## Mg<sub>8</sub>Ir<sub>2</sub>Zn (C2/m)
ML-r2SCAN results
interband ε2 (3 eV): 11.5

## Zn<sub>2</sub>Pt<sub>4</sub>In<sub>3</sub>Si (P-4m2)
ML-r2SCAN results
rms Fermi velocity: 7.73 ×10⁵ m/s

## lanthanum rhodate (R-3c)
ML-r2SCAN results
elastic constant (C11): 306 GPa

## L12 NbRh<sub>3</sub>(111) grown on cubic GaP(110)
ML-r2SCAN+rVV10 results
shortest distance across: 2.27 Å

## LaZrTaO6 (P312)
ML-r2SCANh, of the electrons alone, at long wavelengths results
refractive index: 2.00

## Cs<sub>2</sub>S<sub>2</sub>O<sub>3</sub>·H<sub>2</sub>O (C2/m)
ML-r2SCAN results
highest polar longitudinal frequency: 3593 cm-1

## Mg<sub>2</sub>Co<sub>5</sub>Si<sub>2</sub> (R-3m)
ML-r2SCAN results
magnetisation: 0.007 T

## ZrTi<sub>2</sub>Al<sub>2</sub>Zn (P6<sub>3</sub>mc)
ML-r2SCAN results
resistivity times mean free path along worst axis: 39.0 ×10⁻¹⁶ Ω m²